- largely disordered AlPd on amorphous Al2O3: ML-r2SCAN (remark: a learned potential made the glass; this method failed a lab check) effective work function (EWF) 4.13 eV
- NbVTc [Imma], (010) surface: ML-r2SCAN γ_surf 3.00 J m⁻²
- amorphous C77Zr23 at 2.462 g/cm³: ML-r2SCAN+rVV10 (remark: a learned potential made the glass) per-atom formation energy 0.12 eV/atom
- monoclinic MgGeO3(11-1) with a rhombohedral RbNdSe2(10-14) overlayer: ML-r2SCAN+rVV10 with HSE06 band edges (remark: 4f levels left out) valence band offset (RbNdSe2 relative to MgGeO3) 2.56 eV
- Al2CaP2 [P6_3/mmc, hexagonal]: ML-r2SCAN K_0 73 GPa
- Ca3Cr4Ir2Ni2O21 [P3, trigonal], O vacancy hopping, path: the easiest: ML-r2SCAN on a learned potential's paths migration barrier E_m 0.93 eV
- Ba3SrMn4Tc8O24 [Pmm2]: ML-r2SCAN+U predicted VBM–CBM gap 0.98 eV
- KSiTe3 [P31c, trigonal]: ML-GW (G0W0 from HSE06) predicted VBM–CBM gap 1.88 eV
- SrCN2 [C2/m]: ML-HSE06 ion-clamped dielectric constant 3.02
- AgPd(SeO4)2 [C2/m]: ML-r2SCAN (remark: without LO-TO splitting) ω_max(Γ) 894 cm-1
- IrSSc3 [Cmcm, orthorhombic], (130) surface: ML-r2SCAN work function φ 3.51 eV
- chromium in nickel at 800 K: ML-r2SCAN Gibbs energy of GB segregation -0.18 eV
- AlS6Ta3 [P6_3/mcm, hexagonal]: ML-r2SCAN predicted VBM–CBM gap 0.00 eV
- Nb3Cr3C [Fd-3m], (311) surface: an ML model of the study of adsorption in HSE06+D4 (starting from r2SCAN's structures) energy change on hydrogen adsorption using the HSE06 hybrid functional with Grimme's D4 dispersion -1.49 eV
- Fd-3m LaPt2(111) on Aea2 Si2CN4(100): ML-r2SCAN+rVV10 (remark: this method failed a lab check) W_sep 2.18 J m⁻²
- C3In5 [P-3m1, trigonal], (0001) surface: an ML model of the study of adsorption in HSE06+D4 (starting from r2SCAN's structures) CH3 adsorption energy (HSE06+D4) 0.96 eV
- Br8CaLi3Tl3 [R-3m, rhombohedral]: ML-r2SCAN+rVV10 hole effective mass m_h* 0.82 m_e
- Cu(111) on CdF2(111) (fluorite structure): ML-r2SCAN+rVV10 (remark: this method failed a lab check) W_sep 0.78 J m⁻²
- amorphous As86Ta14 oxynitride with 40% N: ML-r2SCAN (remark: a learned potential made the glass) predicted electronic gap counting tail states 2.19 eV
- Ba2Ge2OSc2 [I4/mmm, tetragonal]: ML-HSE06 predicted VBM–CBM gap 0.00 eV
- BrK2N3 [P4/mbm, tetragonal]: ML-r2SCAN+rVV10 hole effective mass m_h* 2.80 m_e
- Ca2S6Tl2U [C2/m, monoclinic], (101) surface: ML-r2SCAN+rVV10 IP 5.32 eV
- NNaSbZn [C2, monoclinic]: ML-r2SCAN predicted VBM–CBM gap 0.14 eV
- glassy HfO2-GeO2-Nb2O5 (18.3 mol% GeO2 and 7.5 mol% Nb2O5, balance HfO2): ML-r2SCAN+rVV10 (remark: a learned potential made the glass) elastic modulus 122 GPa
- BaCaRu8Rh3 [Immm]: ML-r2SCAN K_0 153 GPa
- face-centered cubic Pt(111) on cubic LiCl(100), lattice match 2: ML-r2SCAN+rVV10 with HSE06 band edges (remark: this method failed a lab check) n-type Schottky barrier height 4.56 eV
- Cu2Fe9Ru [P-3m1, trigonal], (10-10) surface: ML-r2SCAN work function φ 4.29 eV
- B2Re2Y [P-3m1, trigonal]: ML-r2SCAN formation energy from the elements -0.37 eV/atom
- ZrTa2Mo [Immm], (100) surface: ML-r2SCAN γ_surf 2.51 J m⁻²
- Bi(0001) on K-ended KMgF3(001) (cubic perovskite structure): ML-r2SCAN+rVV10 (remark: this method failed a lab check) W_sep 0.19 J m⁻²
- amorphous In54Sn43Sb3 oxide: ML-r2SCAN+rVV10 (remark: a learned potential made the glass) elastic modulus 116 GPa
- Rb2NaScF6 [Fm-3m], F vacancy: ML-HSE06 (remark: further charges may be stable) (0/+) thermodynamic transition level above the valence band edge 7.16 eV